Compound  Symmetry  System  Method  Remark  Result
fcc Ru  -  dilute Co impurity  ML-DFT (r2SCAN)  -  ΔH_sol (elemental solute reference) 0.5 eV
SnW2Se6  P312, trigonal  -  ML-hybrid DFT (HSE06)  -  estimated band gap 0.2 eV
Y3Cu8Al3  Immm  (107) surface  ML-DFT (r2SCAN)  -  E_vac − EF 3.8 eV
B4TaNb3O16  Pmm2  -  ML-DFT (PBEsol)  -  ε∞ 5.4
titanium nitride (100)/AlInN2(100) [wurtzite (11-20)] interface  -  -  ML-r2SCAN+rVV10 with HSE06 band edges  this method failed a lab check  barrier height ΦBn 0.4 eV
CTaO4  P2/c  Ta on C's site  ML-DD-RSH-CAM  further charges may be stable  (+/0) level relative to the valence band maximum 4.7 eV
tungsten(110)/lanthanum indate (100) interface  -  -  ML-r2SCAN+rVV10  this method failed a lab check  interfacial cleavage energy 2.8 J/m2
(110)-oriented MnCuHg surface  I4mm, tetragonal  -  ML-DFT (r2SCAN)  -  surface formation energy 0.9 J/m2
CsNa2Sc6Tl3F24  P21, monoclinic  -  ML-DD-r2SCANH with spin-orbit coupling  -  estimated band gap 8.5 eV
gallium antimonide (100) contacted by FeCo2Si  -  -  ML-DFT (r2SCAN)  -  interfacial energy 2.1 J/m2
HfSiTe4 in bilayer form  -  -  ML-r2SCAN+rVV10  this method failed a lab check  reversible work of separation per unit interface area 0.34 J/m2
Ag18Cd11Sn9SbHS39  P1, triclinic  neutral Cd vacancy, Cd-rich conditions  ML-DFT (r2SCAN)  -  formation enthalpy 2.0 eV
(010)-oriented Sb3AsSe2 surface  Immm, orthorhombic  -  ML-DFT (r2SCAN)  -  NH3 adsorption energy (r2SCAN) -0.5 eV
Sr2NiPN  P4/mmm, tetragonal  -  ML-DFT (r2SCAN)  -  enthalpy of formation -0.8 eV/atom
Sc2BaHf2  P-3m1  -  ML-DFT (r2SCAN)  -  intraband plasma frequency 2.4 eV
a-La0.7Si0.3O1.65/InGaAs2 insulator-semiconductor interface  -  -  ML-r2SCAN with hybrid band edges  a learned potential made the glass; this method failed a lab check  ΔEc (La0.7Si0.3O1.65 minus InGaAs2) 3.3 eV